Machine-learning estimates, not calculations

* zinc-blende AlAs in F-43m, P on As's site next to a vacancy of Al: ML-HSE06 hybrid DFT (remark: shallow levels aren't counted) transition level ε(2-/3-) measured from the VBM 1.57 eV
* diamond-cubic germanium in Fd-3m, No. 227, nearest-neighbor In(Ge)–Ni(i) pair: ML-HSE06 hybrid DFT (remark: shallow levels aren't counted) transition level ε(0/1-) measured from the VBM 0.31 eV
* wurtzite GaN in P63mc, As on N's site next to Ti on Ga's site: ML-estimated HSE06 hybrid DFT (remark: shallow levels aren't counted) transition level ε(1+/0) measured from the VBM 2.75 eV
* w-aluminum nitride, nearest-neighbor Hf(Al)–C(i) pair: ML-predicted HSE06 hybrid DFT (remark: shallow levels aren't counted) transition level ε(3+/2+) measured from the VBM 0.83 eV
* InGaZnO4 in P2/m, Cd on In's site next to a vacancy of Zn, an ordered alloy: estimated HSE06 hybrid DFT (remark: shallow levels aren't counted) transition level ε(0/2-) measured from the VBM 1.56 eV
* zircon-type hafnium silicate, nearest-neighbor F(i)–Na(i) pair: ML-HSE06 hybrid DFT (remark: shallow levels aren't counted) transition level ε(1+/0) measured from the VBM 1.11 eV
* rhombohedral lanthanum aluminate in R-3c, No. 167, nearest-neighbor N(O)–Se(O) pair: ML-predicted HSE06 hybrid DFT (remark: shallow levels aren't counted) transition level ε(5+/3+) measured from the VBM 0.95 eV
* monoclinic hafnium oxide in P2_1/c, No. 14, nearest-neighbor C(Hf)–Se(O) pair: ML-HSE06 hybrid DFT (remark: shallow levels aren't counted) transition level ε(8+/6+) measured from the VBM 0.28 eV
* alpha-Al2O3 in R-3c, Hf on Al's site next to interstitial K: estimated HSE06 hybrid DFT (remark: shallow levels aren't counted) transition level ε(0/1-) measured from the VBM 7.59 eV
* rock-salt magnesium oxide, nearest-neighbor B(Mg)–Ba(Mg) pair: surrogate HSE06 hybrid DFT (remark: shallow levels aren't counted) transition level ε(1+/0) measured from the VBM 5.75 eV
* hexagonal lanthanum oxide, nearest-neighbor I(O)–Y(La) pair: ML-estimated HSE06 hybrid DFT (remark: shallow levels aren't counted) transition level ε(1+/1-) measured from the VBM 4.66 eV
* quartz (silica) in P3_221, No. 154, nearest-neighbor Cd(Si)–Ge(Si) pair: ML-predicted HSE06 hybrid DFT (remark: shallow levels aren't counted) transition level ε(1+/0) measured from the VBM 0.59 eV
* diamond cubic silicon, nearest-neighbor N(Si)–Pd(Si) pair: surrogate HSE06 hybrid DFT (remark: shallow levels aren't counted) transition level ε(1+/0) measured from the VBM 0.42 eV
* 4H-silicon carbide in P6_3mc, No. 186, nearest-neighbor Cl(C)–In(C) pair: ML-HSE06 hybrid DFT (remark: shallow levels aren't counted) transition level ε(3+/2+) measured from the VBM 0.46 eV
* anatase titanium dioxide, nearest-neighbor Mn(Ti)–Mn(i) pair: ML-predicted HSE06 hybrid DFT (remark: shallow levels aren't counted) transition level ε(0/1-) measured from the VBM 3.48 eV
* monoclinic HZO (HfZrO4) in Pc, No. 7, nearest-neighbor F(O)–K(Zr) pair, an ordered alloy: estimated HSE06 hybrid DFT (remark: shallow levels aren't counted) transition level ε(1+/0) measured from the VBM 0.91 eV
* 2H-tungsten diselenide in P6_3/mmc, No. 194, nearest-neighbor C(W)–Ga(W) pair: surrogate HSE06 hybrid DFT (remark: shallow levels aren't counted) transition level ε(0/1-) measured from the VBM 0.27 eV
* quartz-type germanium dioxide, nearest-neighbor As(O)–P(Ge) pair: ML-estimated HSE06 hybrid DFT (remark: shallow levels aren't counted) transition level ε(1+/0) measured from the VBM 2.41 eV
* wurtzite ZnO in P63mc, B on Zn's site next to interstitial Co: surrogate HSE06 hybrid DFT (remark: shallow levels aren't counted) transition level ε(3+/2+) measured from the VBM 0.92 eV
* monoclinic zirconia in P2_1/c, No. 14, nearest-neighbor Re(Zr)–V(O) pair: estimated HSE06 hybrid DFT (remark: shallow levels aren't counted) transition level ε(1-/2-) measured from the VBM 4.75 eV
* tetragonal zirconium silicate (ZrSiO4) in I4_1/amd, No. 141, nearest-neighbor Be(Si)–Ca(Zr) pair: ML-estimated HSE06 hybrid DFT (remark: shallow levels aren't counted) transition level ε(1+/0) measured from the VBM 0.55 eV
* zinc-blende SiGe in F-43m, No. 216, nearest-neighbor Li(i)–Mn(i) pair, an ordered alloy: ML-HSE06 hybrid DFT (remark: shallow levels aren't counted) transition level ε(2+/1+) measured from the VBM 0.52 eV
* 2H-MoS2 in P63/mmc, Nb on Mo's site next to interstitial Mn: ML-predicted HSE06 hybrid DFT (remark: shallow levels aren't counted) transition level ε(1+/0) measured from the VBM 1.25 eV
* beta-Ga2O3 in C2/m, N on O's site next to W on Ga's site: ML-estimated HSE06 hybrid DFT (remark: shallow levels aren't counted) transition level ε(2+/1+) measured from the VBM 2.62 eV